These calculated values have been blurred a little, so none is exact

| formula | space group | system | theory | remark | result |
|---|---|---|---|---|---|
| 4H-SiC | P63mc | single Ge atom replacing Si and an empty Si lattice site on neighbouring sites | approximate HSE06 | Ge_Si–v_Si can rearrange into a lower defect; v_Si can rearrange into a lower defect | complex binding energy, Ge_Si(0) + v_Si(-3) → Ge_Si–v_Si(-3) -0.64 eV |
| ferroelectric orthorhombic HfO2 | - | one Mg atom in place of a host Hf atom in the first coordination shell of N on the O sublattice | approximate HSE06 | the host may rearrange around Mg_Hf–N_O(0); the host may rearrange around Mg_Hf(0) | neutral complex dissociation energy 2.24 eV |
| wurtzite AlN | - | Li on Al's site next to Mg on Al's site | approximate HSE06 | - | binding energy (positive if they attract) (Li_Al(0) + Mg_Al(0) → Li_Al–Mg_Al(0)) 0.06 eV |
| quartz-type GeO2 | - | vacancy left by a missing O atom directly beside F on the O sublattice | approximate HSE06 | F_O–v_O(+3) may not be converged | equilibrium binding energy at the host's own trapped hole's level -0.35 eV |